None of the values below was calculated or measured; each is a machine-learned estimate of what the named method would yield. Some random noise has been added.

Checked the ML-HSE06 overall cluster binding energy (all species neutral, positive when more stable than the fully separated parts) for the vacancy-centred SN3V cluster in silicon and got about 10.9 eV.
For B on the Ge sublattice paired with the W-on-Ge substitution at nearest-neighbour distance in SiGe, ordered as zinc blende (the real alloy is random), the ML-HSE06 binding energy (energy released when two neutral defects form a neutral pair) is about -0.2 eV.
The ML-r2SCAN data give the segregation energy (minimum dopant energy over interface sites minus its energy within the semiconductor) for the Se_Ge substitutional defect at the plane of contact between TiSi and Ge(110) (remark: an idealized interface) as -3.02 eV.
The ML-HSE06 incremental interstitial binding energy for a vacant site bordered by one Bi in substitutional positions in germanium with an extra vanadium atom between lattice sites attached (remark: all defects neutral) is 2.66 eV.
With exchange and correlation described by ML-HSE06, the pair binding energy for vanadium occupying one Si site as a nearest neighbour of an interstitial F atom in SiGe, ordered as zinc blende (the real alloy is random) (remark: all defects neutral) is 2.1 eV.
The table lists the ML-r2SCAN film-substrate work of separation (including relaxation, with the impurity remaining on the surface where it is more stable) for Cr(110) bonded to CaF2(111) (fluorite structure) with a sheet density of 7.9e14 C atoms per cm² in between (remark: not checked against measurements) as 0.3 J/m2.
The ML-HSE06 data give the binding energy (neutral pair relative to its separate neutral parts, positive if bound) for Br substituting for O next to the La_Hf substitutional defect in polar orthorhombic HfO2 as about 5.1 eV.
We report the ML-r2SCAN relaxed interfacial work of separation for the Bi(0001)-on-A-type sesquioxide-type La2O3(0001) interface carrying 3.3 N atoms per square nanometre (remark: not checked against measurements) as 0.1 J/m2.
If you need the complex binding energy (sum of the two neutral formation energies minus that of the neutral pair) for Cd at a site normally held by Si with the Sc_i defect as its nearest neighbour in SiGe, ordered as zinc blende (the real alloy is random), ML-HSE06 gives 1.8 eV.
Q: What is the ML-HSE06 interstitial binding energy (relative to the existing neutral cluster and a distant neutral interstitial, positive if bound) for the defect in Si made by adding a single Pt interstitial to the dopant-decorated vacancy Se4V? A: 1.2 eV.
With ML-r2SCAN, the relaxed work of separation for Sn(100) on Mo-ended Mo2B(001) (CuAl2 structure) with 3.3e14 atoms/cm² of N between them (remark: not checked against measurements) is 1.6 J/m2.
The short answer is that the ML-r2SCAN work of separation after relaxation for TiAl(101) in contact with ZrO2(210) (polar orthorhombic hafnia structure) across an interface containing 2.6 atoms/nm² of Cl (remark: not checked against measurements) is 0.57 J/m2.
Q: What is the ML-HSE06 neutral complex binding energy for the 1NN complex of an interstitial H atom with an extra Cl atom between lattice sites in germanium? A: about 1.28 eV.
At the ML-r2SCAN level, the work of separation after relaxation for the CuAu(101)/Zr-ended aluminium diboride-type ZrB2(0001) boundary decorated with Cl at 9.0 atoms per nm² (remark: not checked against measurements) is about 0.1 J/m2.
ML-HSE06 neutral-state binding energy for H at an interstitial site paired with H occupying one O site at nearest-neighbour distance in Al2O3 (C2/m): about 1.5 eV.
We report the ML-r2SCAN segregation energy (dopant energy at the best interface site minus that inside the semiconductor) for N occupying one Si site at the plane of contact between amorphous La0.8Si0.2O1.6 and Si(001) (remark: an idealized interface; a learned potential made the glass) as -0.9 eV.
With ML-r2SCAN, the dopant segregation energy for an extra Co atom between lattice sites at the junction of Fe3Si and Si(111) (remark: an idealized interface) is -3.2 eV.
For the Nb(110)/YB-ended aluminium diboride-type YB2(11-21) stack with 0.17 ML of Mg between the layers (remark: this method has passed no lab check, and failed one on pairs that react), the relaxed work of adhesion expected from ML-r2SCAN+rVV10 is 3.14 J/m2.
